Calculated results with some random noise added

wurtzite GaN [P63mc], C on Ga's site next to Sc on Ga's site by approximate HSE06 => binding energy in the neutral charge state 0.29 eV
bixbyite In2O3, complex of the In monovacancy and a single Sn atom replacing In at nearest-neighbour separation by approximate HSE06 (remark: the host may rearrange around Sn_In–v_In(+1)) => binding energy (Fermi level at mid-gap) 0.39 eV
α-quartz SiO2, single Hf atom replacing Si with N occupying one O site as its nearest neighbour by approximate HSE06 => energy gain upon Hf_Si(0) + N_O(0) → Hf_Si–N_O(0) 0.07 eV
tetragonal SrTiO3 [I4/mcm], V_Sr defect in the first coordination shell of substitutional F on the O site by approximate HSE06 (remark: sensitive to the host's soft mode; the perfect host can distort, which the reference lacks; the host may rearrange around F_O–v_Sr(+2); a lower state of F_O–v_Sr(+2) may be missing) => thermodynamic +2/-1 level above the valence band 0.73 eV